Machine-learning estimates, not calculations

Within estimated HSE06, vanadium migration by the interstitial mechanism in GaSb (F-43m) (zinc-blende, charge +1) is found to have a migration barrier of 0.93 eV. Vacancy-assisted diffusion of substitutional Nb on Zn sites in ZnO (P6_3mc) (wurtzite, neutral) was studied in estimated r2SCAN, where its migration barrier equals 1.63 eV. Within ML-estimated r2SCAN, vacancy-assisted diffusion of substitutional K on Ni sites in NiSi2 (Fm-3m) (fluorite-type) is found to have a migration barrier of 3.16 eV. Within ML-estimated r2SCAN, vacancy-assisted diffusion of substitutional C on N sites in Si2N2O (Cmc2_1) (orthorhombic, +2 charge state) is found to have a migration barrier of 3.67 eV. Within ML-estimated HSE06, vacancy-assisted diffusion of substitutional Au on C sites in SiC (F-43m) (3C, -1 charge state) is found to have a migration barrier of 5.47 eV. Pd hopping between interstitial positions in ZnS (F-43m) (zinc-blende, neutral) was studied in ML-estimated r2SCAN, where its migration barrier equals 0.54 eV. Pd hopping between interstitial positions in HfO2 (P2_1/c) (monoclinic, neutral) was studied in ML-predicted r2SCAN, where its migration barrier equals 2.37 eV. Within surrogate r2SCAN, W hopping between interstitial positions in Cu2O (Pn-3m) (cuprite, +3 charge state) is found to have a migration barrier of 1.05 eV.